Predictions of a model fitted to DFT for known or invented materials:

a rhombohedral KLuS2 (0001)/tetragonal K2HgO2 (001) junction, lattice match 2 was studied in ML-r2SCAN+rVV10 (remark: this method failed a lab check), where its work of separation equals 0.58 J m⁻².
a tetragonal NbAs (103)/tetragonal CdZnTe2 (100) [zincblende (110)] junction was studied in ML-r2SCAN+rVV10 (remark: this method failed a lab check), where its work of separation equals 0.61 J m⁻².
R-3c AlF3(01-12) on P63/mmc MoS2(0001) was studied in ML-r2SCAN+rVV10 (remark: this method failed a lab check), where its work of separation equals 0.19 J m⁻².
Within ML-r2SCAN+rVV10, a tetragonal AlInP2 (001) [zincblende (100)]/orthorhombic Ag2BaSnS4 (001) junction (remark: this method failed a lab check) is found to have a work of separation of 0.71 J m⁻².
a cubic spinel ZnAl2S4 (110)/cubic Rb3AuO (110) junction was studied in ML-r2SCAN+rVV10 (remark: this method failed a lab check), where its work of separation equals 0.69 J m⁻².
a hexagonal Re (10-10)/trigonal CaMg2As2 (0001) junction was studied in ML-r2SCAN+rVV10 (remark: this method failed a lab check), where its work of separation equals 2.09 J m⁻².
a cubic LuPd (110)/cubic CdTe (110) junction was studied in ML-r2SCAN+rVV10 (remark: this method failed a lab check), where its work of separation equals 1.36 J m⁻².
Within ML-r2SCAN+rVV10, a tetragonal Mn3Ga (112)/rhombohedral RbLaO2 (0001) junction (remark: this method failed a lab check) is found to have a work of separation of 0.35 J m⁻².
a tetragonal Sn (100)/tetragonal SnO (001) junction was studied in ML-r2SCAN+rVV10 (remark: this method failed a lab check), where its work of separation equals 0.42 J m⁻².
Within ML-r2SCAN+rVV10, an orthorhombic RuB2 (001)/orthorhombic AlInN2 (010) [wurtzite (10-10)] junction, lattice match 2 (remark: this method failed a lab check) is found to have a work of separation of 2.53 J m⁻².
Within ML-r2SCAN+rVV10, a face-centered cubic Pt (100)/cubic Sc3InN (100) junction (remark: this method failed a lab check) is found to have a work of separation of 4.95 J m⁻².
Within ML-r2SCAN+rVV10, an anti-ThCr2Si2-type Gd2BiO2 (101)/hexagonal NbB2 (11-20) junction (remark: this method failed a lab check) is found to have a work of separation of 1.89 J m⁻².